Estimates for ideal, clean interfaces

We ran ML-r2SCAN+rVV10 on F-43m TiNiSn(110) on P4mm PbTiO3(100) and found that its work of separation W_sep is 1.8 J/m².

When hexagonal Nb2AlC(10-10) grown on orthorhombic Pd2B(010) is calculated with ML-r2SCAN+rVV10, the work of separation W_sep is 3.2 J/m².